Properties predicted by machine learning for known or invented materials (not calculations).

Q: What does ML-r²SCAN+SOC give for Li10SnSi2O10 (space group C2/m)?
A: The valence spin splitting coefficient α is 0.0000 eV Å.

Task: estimate the ML-r²SCAN+SOC result for SrSbN$_{2}$I (space group Cmcm, orthorhombic).
Answer: valence spin splitting coefficient α 0.0000 eV Å

Task: estimate the ML-r²SCAN+SOC result for C$_{38}$H$_{20}$N$_{4}$O$_{2}$ (space group P-1, triclinic).
Answer: valence spin splitting coefficient α 0.0000 eV Å

Task: estimate the ML-r²SCAN+SOC result for Sr$_{3}$Sc$_{4}$O$_{9}$ (space group R-3, rhombohedral).
Answer: valence spin splitting coefficient α 0.0000 eV Å

Q: What does ML-r²SCAN+SOC give for Cd$_{3}$Tc$_{3}$GeB$_{4}$O$_{19}$F$_{3}$ (space group C2/m, monoclinic)?
A: The valence spin splitting coefficient α is 0.0000 eV Å.

Task: estimate the ML-r²SCAN+SOC result for CsCdAsS$_{3}$ (space group P2$_{1}$/c, monoclinic).
Answer: valence spin splitting coefficient α 0.0000 eV Å

Q: What does ML-r²SCAN+SOC give for Rb2Cu2ZrSe4 (space group Fmmm)?
A: The valence spin splitting coefficient α is 0.0000 eV Å.

Task: estimate the ML-r²SCAN+SOC result for RbTaO$_{3}$ (rubidium tantalate) (space group Cmm2, orthorhombic).
Answer: valence spin splitting coefficient α 0.0936 eV Å